Estimates, from a fitted model

Columns: ML-estimated volume per atom [Å³ per atom]; ML-estimated enthalpy of formation [eV/atom]; ML-estimated highest phonon frequency [cm^-1]; ML-estimated shear modulus [GPa]
Ba2Y2Ge4AlO16: 15.03 -2.8 925 41
NdSiIrRu: 17.81 -0.79 348 54
P21/c SiMoPO6F: 12.22 -2.5 1274 44
Na3CoN2ClO6: 13.92 -1.1 1445 14
K2CuI4: 39.6 -1.1 172 4.9
Y2Cl5F21: 16.03 -1.6 790 7.3
FeCuBiS3: 20.3 -0.46 348 23
Er2Zn2SiO7: 11.87 -3.1 918 63
RbGe3TaS9: 25.4 -0.74 485 14
InSb0.18P0.82: 26.8 -0.29 321 31
Ba8Mn3N9: 21.7 -0.8 827 23
AgAl0.75In0.25Te2: 30.4 -0.40 320 16
Tl2Pt2O7: 12.12 -0.73 665 65
Sr3SmYFe3O9: 13.95 -2.8 631 57
Pr3HfSe2As3: 24.4 -1.7 231 43
RuBr4: 29.2 -0.39 307 6.8
Rb3Ge4Rh: 31.3 -0.33 325 12
P21/m Zr2SnGe: 20.5 -0.8 266 62
Rb4Nb8SiP4O34: 14.51 -2.7 1209 47
LaP5O14: 13.48 -2.7 1320 28
R-3 Tb7TiI12: 37.0 -1.5 217 11
Nd3AuO6: 14.80 -2.9 625 60
La3BiI3: 37.9 -1.5 159 15
Eu8Ta2P6O5: 20.7 -2.2 460 42
AlCuF5: 11.31 -3.0 726 41
P2/c Zn0.6Mg0.4WO4: 11.08 -2.3 911 58
TmV2CoO8: 12.41 -2.5 927 48
YbPAu: 19.68 -1.0 279 39
Er2InAu2: 22.4 -0.8 172 35
Y2SO6: 11.98 -3.1 1134 51
KLaZn4P2O11: 13.01 -2.5 1117 39
Cu3Ag0.01Au0.99: 13.16 -0.06 224 48